In2SnGeTeS9 (space group Aem2) was studied in ML-hybrid DFT (HSE06), where its estimated bandgap energy equals 2.35 eV.
Within an ML model of a dielectric-dependent hybrid + spin-orbit coupling, the Pb0.5Ca0.5HfO3–Ca0.5Ba0.5ZrO3 heterointerface, pseudomorphic on SrHf0.75Ti0.25O3(001) (remark: this method failed a lab check) is found to have an Ev(Ca0.5Pb0.5HfO3) - Ev(Ba0.5Ca0.5ZrO3) of 1.52 eV.
Within ML-r²SCAN+rVV10, Ba2SnO4 (space group I4/mmm, #139) is found to have a κL (avg., isotopically pure, 300 K, r2SCAN-BTE) of 6.8 W/(m K).
Within ML-r²SCAN with HSE06 band edges, YB2 on AlGaN2(000-1) (remark: this method failed a lab check) is found to have an n-type barrier height of 0.47 eV.
Pt6Si5 (space group P21/m) was studied in ML-DFT (r2SCAN), where its bulk modulus K equals 194 GPa.
Within ML-r²SCAN+D4, Zr4Al2V2CN (space group P3m1) is found to have a bulk modulus K of 143 GPa.
Within ML-hybrid DFT (HSE06), KNa3Ta4Si8O28 (space group P1) is found to have an estimated bandgap energy of 5.75 eV.
Sr3HfVO7 (space group I4mm, #107) was studied in ML-r²SCAN+U, where its electron effective mass m* equals 1.76 m_0.
Within ML-r²SCAN+rVV10, amorphous Ge37Te51Se12 (remark: a learned potential made the glass) is found to have a formation energy per atom of 0.02 eV atom⁻¹.
Within ML-r²SCAN+rVV10, hexagonal La(0001)/tetragonal MoSi2(110) (remark: this method failed a lab check) is found to have a work of separation W_sep of 2.91 J m⁻².
the GaAs–In0.375Al0.5Ga0.125As0.875Sb0.125 heterointerface, pseudomorphic on GaAs(001) was studied in ML-HSE06 + spin-orbit coupling (remark: this method failed a lab check), where its Ev(GaAs) - Ev(In0.375Al0.5Ga0.125As0.875Sb0.125) equals -0.11 eV.
YSc3V6Ge4 (space group P3m1, #156) was studied in ML-DFT (r2SCAN), where its E_form equals -0.52 eV atom⁻¹.
a-N68B32 (2.735 g/cm3) was studied in ML-r²SCAN+rVV10 (remark: a learned potential made the glass), where its Young's modulus (Y) equals 349 GPa.
an amorphous SiO2/HfO2 gate stack with 75% Ag–25% Te oxide dipole layer was studied in ML-DFT (r2SCAN) (remark: a learned potential made the glass; this method failed a lab check; the HfO2 is largely crystalline), where its gate threshold voltage shift equals -0.911 V.
Within ML-r²SCAN+rVV10, V_Se[0] in Sr2MgSc6Se12 (space group P2/m, #10) (Se-rich conditions) is found to have a ΔEf of 3.78 eV.
Within ML-DFT (r2SCAN), crystalline V3Zr on amorphous HfSiO4 (remark: a learned potential made the glass) is found to have a rigid work of separation of 3.01 J m⁻².